Neither calculated nor measured, every value below is a machine-learned model's estimate of what the named method would find. Some random noise has been added.

Turning to the nearest-neighbour pair of the Ag-on-Ge substitution and a single Bi atom replacing Si in SiGe, ordered as zinc blende (the real alloy is random), the ML-predicted HSE06 pair dissociation energy (energy needed to split the neutral pair into isolated neutral defects) amounts to 1.5 eV.
For the interstitial detachment energy (cost of moving the added interstitial far from the cluster, all species neutral) for the Pd interstitial trapped by a monovacancy with four Mg substituted in its first shell in Ge, the ML-predicted HSE06 value is 2.45 eV.
The cumulative binding energy obtained with ML-predicted HSE06 for a monovacancy with one N and two Sb substituted in its first shell in germanium (remark: all defects neutral) is 4.45 eV.
For Bi on the Si sublattice immediately neighbouring the Sn-on-Si substitution in SiGe, ordered as zinc blende (the real alloy is random) (remark: all defects neutral), the ML-predicted HSE06 defect-pair binding energy is 0.09 eV.
For the first-neighbour pair formed by one Re atom in place of a host Si atom and a substitutional Nb atom in Si, we find the ML-predicted HSE06 association energy (energy released on pairing, with all species neutral) to be 2.2 eV.
Entry for SiGe, ordered as zinc blende (the real alloy is random) containing a single B interstitial and Sn occupying one Si site as nearest neighbours (remark: all defects neutral): ML-predicted HSE06 defect-defect binding energy = about 0.2 eV.
At the ML-predicted HSE06 level, the binding energy for a defect pair in germanium with a single Mg atom replacing Ge next to the Ta_i defect (remark: all defects neutral) is 1.88 eV.
Within ML-predicted HSE06, the interstitial trapping energy (energy before capture minus energy after, neutral charge states throughout) for a single Hf interstitial held at a vacant site bordered by three Se in substitutional positions in Ge (Fd-3m) comes to about 2.6 eV.
What does ML-predicted HSE06 give for the trapping energy (energy released when the neutral cluster binds one more neutral interstitial) of the Cr interstitial bound to the vacancy-centred Se4V cluster in Si? 0.3 eV.
This section concerns a single Cl interstitial held at a single BeV defect in germanium (remark: all defects neutral), whose interstitial trapping energy in ML-predicted HSE06 is 3.3 eV.
